Neither calculated nor measured, every value below is a machine-learned model's estimate of what the named method would find. Some random noise has been added.

The ML-predicted r2SCAN number for the interfacial dopant segregation energy of the Sb-on-Si substitution at an interface site in the BeAu/Si(111) stack (remark: an idealized interface) is -0.5 eV.
In the ML-predicted r2SCAN description of Ga on a host lattice site at the ErSi/SiGe(001) interface (remark: an idealized interface), the segregation energy per dopant atom is -0.8 eV.
The ML-predicted r2SCAN functional places the interface segregation energy for substitutional Zn on the Ge site at the interface of Ge(001) with an overlayer of Ti5Si3 (Mn5Si3 type) (remark: an idealized interface) at -0.9 eV.
We consider a single Pt interstitial at the buried interface of PtGe-covered Si(001) (remark: an idealized interface), for which the ML-predicted r2SCAN energy of segregation (dopant at the optimal interface site minus dopant in the semiconductor) is -1.20 eV.
Question: For S occupying one Ge site sitting between the YB2 (relaxed from COD 1510853) film and the Ge(001) surface (remark: an idealized interface), what is the segregation energy (dopant energy at the best interface site minus that inside the semiconductor) in ML-predicted r2SCAN? Answer: -4.0 eV.
Next is an extra Co atom between lattice sites at the interface between a-Y0.6B0.4O1.5 and Si(001) (remark: an idealized interface; a learned potential made the glass), where ML-predicted r2SCAN puts the dopant segregation energy (best interface site relative to the semiconductor interior, negative if the interface is preferred) at about 0.0 eV.
ML-predicted r2SCAN segregation energy (negative when the best interface site is more stable than a site inside the semiconductor) for Cu at an interstitial site sitting between the Ti3Pt5 film and the Si(110) surface (remark: an idealized interface): about -1.3 eV.
ML-predicted r2SCAN predicts the interfacial dopant segregation energy for Bi occupying one Si site where CuAl (relaxed from COD 9017528) meets Si(001) (remark: an idealized interface) to be -1.0 eV.
